Estimated by a model fitted to DFT

## monoclinic ZrO2, Na on Zr's site next to Ta on Zr's site
estimated HSE06 results
remark: shallow levels aren't counted
E_C − ε(+2/0): 4.65 eV